These calculated values have been blurred a little, so none is exact

* alpha-aluminum(III) oxide (R3̄c), silicon–silicon defect pair (SiAl–SiAl): approximate HSE06 binding energy (positive if they attract) (Si_Al(+1) + Si_Al(+1) → Si_Al–Si_Al(+2)) -0.28 eV